Estimates for ideal, clean interfaces

When cubic PbS(100) covered by tetragonal Y$_2$Ge$_2$O$_7$(001) is calculated with ML-predicted r2SCAN+rVV10, the work per unit area to separate the interface into two free surfaces is 0.63 J m⁻². We ran ML-predicted r2SCAN+rVV10 on P42/mnm MgH2(100) on I41/amd HfSiO4(110) and found that its work per unit area to separate the interface into two free surfaces is 2.01 J m⁻². When orthorhombic SiSe$_2$(010) covered by cubic LaMg(110) is calculated with ML-predicted r2SCAN+rVV10 (remark: this method failed a lab check: work of separation), the work per unit area to separate the interface into two free surfaces is 0.76 J m⁻². When Pn-3m Ag2O(110) on Fm-3m CaF2(110) is calculated with ML-predicted r2SCAN+rVV10, the work per unit area to separate the interface into two free surfaces is 0.94 J m⁻². We ran ML-predicted r2SCAN+rVV10 on cubic PtSn$_2$(111) covered by hexagonal MnSb(10-10) and found that its work per unit area to separate the interface into two free surfaces is 1.11 J m⁻². When tetragonal TiH$_2$(101) covered by trigonal Ta$_2$N(11-2-1) is calculated with ML-predicted r2SCAN+rVV10, the work per unit area to separate the interface into two free surfaces is 3.3 J m⁻². When orthorhombic Co$_2$Si(100) covered by tetragonal Hf$_3$Ge$_2$(100) is calculated with ML-predicted r2SCAN+rVV10, the work per unit area to separate the interface into two free surfaces is 5.62 J m⁻². When Pbam Ru5Si3(110) on I-42d ZnSnP2(110) is calculated with ML-predicted r2SCAN+rVV10 (remark: this method failed a lab check: work of separation), the work per unit area to separate the interface into two free surfaces is 3.01 J m⁻². When orthorhombic SrIn$_2$O$_4$(100) covered by tetragonal InBi(102) is calculated with ML-predicted r2SCAN+rVV10 (remark: this method failed a lab check: work of separation), the work per unit area to separate the interface into two free surfaces is 0.98 J m⁻². We ran ML-predicted r2SCAN+rVV10 on CuPd(110) on LaGaO3(120) (orthorhombic perovskite structure) (remark: this method failed a lab check: a work of adhesion's change between two substrates) and found that its reversible work per unit area to separate the interface into two free surfaces is 1.37 J m⁻². We ran ML-predicted r2SCAN+rVV10 on hexagonal BaAgP(0001) covered by rhombohedral KDyS$_2$(0001) and found that its work per unit area to separate the interface into two free surfaces is 1.01 J m⁻². We ran ML-predicted r2SCAN+rVV10 on Ti(0001) on Na2O(110) (antifluorite structure) (remark: this method failed a lab check: a work of adhesion's change between two substrates) and found that its reversible work per unit area to separate the interface into two free surfaces is 2.03 J m⁻².